Rough figures, taken from calculations and perturbed at random.

Approximate HSE puts the dopant segregation energy (interface minus Si bulk) for a substitutional Ga impurity (Ge or Si site) at the Si0.5Ge0.5-on-Si(110) interface (2D concentration of 1.19×10¹⁴ atoms per cm²) (remark: the alloy is an ordered stand-in) at about -0.29 eV.
We consider a substitutional Tl impurity (Ge or Si site) at the Si0.5Ge0.5-on-Si(110) interface (2D concentration of 1.19×10¹⁴ atoms per cm²) (remark: the alloy is an ordered stand-in), for which the approximate r²SCAN dopant segregation energy (interface minus Si bulk) is about -0.2 eV.
Method: approximate r²SCAN; property: E(solute at interface) − E(solute in bulk Si0.5Ge0.5); structure: In in place of Ge or Si at the interface of Si0.5Ge0.5 on Si(001) (1.69×10¹⁴ per cm²) (remark: the alloy is an ordered stand-in); value: 0.07 eV.
In this work, the dopant segregation energy (interface minus Si bulk) for an interfacial Sb_Ge or Sb_Si defect in the Ge/Si(111) heterostructure (2D concentration of 1.95×10¹⁴ atoms per cm²) at the approximate r²SCAN level is 0.08 eV.
In this work, the E(solute at interface) − E(solute in bulk Si0.75Ge0.25) for a substitutional Sb impurity (Ge or Si site) at the Si0.75Ge0.25-on-Si(001) interface (2D concentration of 1.69×10¹⁴ atoms per cm²) (remark: the alloy is an ordered stand-in) at the approximate r²SCAN level is about 0.01 eV.
Note that the approximate HSE E(solute at interface) − E(solute in bulk AlN) for O replacing N at the interface between AlN and the GaN(0001) substrate (2D concentration of 2.85×10¹⁴ atoms per cm²) is -0.43 eV.
At the approximate HSE level, the E(solute at interface) − E(solute in bulk In0.25Ga0.75N) for As in place of N at the interface of In0.25Ga0.75N on GaN(0001) (2.85×10¹⁴ per cm²) is about -0.17 eV.
This section concerns a substitutional Se impurity (Ge or Si site) at the Si0.75Ge0.25-on-Si(110) interface (2D concentration of 1.19×10¹⁴ atoms per cm²) (remark: the alloy is an ordered stand-in), whose dopant segregation energy (interface minus Si bulk) in approximate r²SCAN is about -0.06 eV.
At the approximate r²SCAN level, the dopant segregation energy (interface minus Ge bulk) for Mg in place of Ge at the interface of GaAs on Ge(110) (1.46×10¹⁴ per cm²) is -0.42 eV.
For reference, the approximate r²SCAN E(solute at interface) − E(solute in bulk Si0.5Ge0.5) for a substitutional Al impurity (Ge or Si site) at the Si0.5Ge0.5-on-Si(110) interface (2D concentration of 0.6×10¹⁴ atoms per cm²) (remark: the alloy is an ordered stand-in) is -0.02 eV.
The value we adopt for the approximate r²SCAN E(solute at interface) − E(solute in bulk In0.5Ga0.5P) of the In0.5Al0.5P/In0.5Ga0.5P(001) heterojunction with an interfacial Cu interstitial (2D concentration of 0.78×10¹⁴ atoms per cm²) is -0.18 eV.
The predicted E(solute at interface) − E(solute in bulk Al0.5Ga0.5As) for Si in place of Al or Ga at the interface of Al0.5Ga0.5As on GaAs(001) (1.56×10¹⁴ per cm²), using approximate r²SCAN, is -0.02 eV.
Question: For interstitial F at the Si0.5Ge0.5/Si(110) interface (2D concentration of 1.19×10¹⁴ atoms per cm²) (remark: the alloy is an ordered stand-in), what is the dopant segregation energy (interface minus Si bulk) in approximate HSE? Answer: -0.07 eV.
According to approximate r²SCAN, the E(solute at interface) − E(solute in bulk In0.25Ga0.75As) for a substitutional Sn impurity (Ga or In site) at the In0.25Ga0.75As/GaAs(001) interface (2D concentration of 1.56×10¹⁴ atoms per cm²) equals about 0.09 eV.
The approximate HSE number for the E(solute at interface) − E(solute in bulk Si0.75Ge0.25) of a substitutional Al impurity (Ge or Si site) at the Si0.75Ge0.25-on-Si(110) interface (2D concentration of 1.19×10¹⁴ atoms per cm²) (remark: the alloy is an ordered stand-in) is about 0.00 eV.
Property: E(solute at interface) − E(solute in bulk Si0.75Ge0.25); system: a substitutional C impurity (Ge or Si site) at the Si0.75Ge0.25-on-Si(001) interface (2D concentration of 1.69×10¹⁴ atoms per cm²) (remark: the alloy is an ordered stand-in); approximate r²SCAN value: about -0.1 eV.
For interstitial Na at the Si0.5Ge0.5/Si(111) interface (2D concentration of 1.95×10¹⁴ atoms per cm²) (remark: the alloy is an ordered stand-in), approximate r²SCAN gives the E(solute at interface) − E(solute in bulk Si0.5Ge0.5) as about -0.1 eV.
For an interfacial P_Ge or P_Si defect in the Ge/Si(110) heterostructure (2D concentration of 1.59×10¹⁴ atoms per cm²), the approximate HSE dopant segregation energy (interface minus Ge bulk) is about -0.01 eV.
